Properties predicted by machine learning for possibly hypothetical materials

With ML-r²SCAN with HSE06's shift, we obtain for amorphous Zr63Nb21La16 oxide (remark: a learned potential made the glass; this method failed a lab check) an estimated Tauc gap of 4.6 eV.
With ML-r²SCAN with HSE06's shift, we obtain for amorphous Hf57La43 oxynitride with 40% N (remark: a learned potential made the glass; this method failed a lab check) an estimated Tauc gap of 3.3 eV.
With ML-r²SCAN with HSE06's shift, we obtain for a-S37Te34Ge29 (remark: a learned potential made the glass; this method failed a lab check) an estimated Tauc gap of 1.0 eV.
Calculations on a-In34Sb32S28Ge6 with ML-r²SCAN with HSE06's shift (remark: a learned potential made the glass; this method failed a lab check) yield an estimated Tauc gap of 0.3 eV.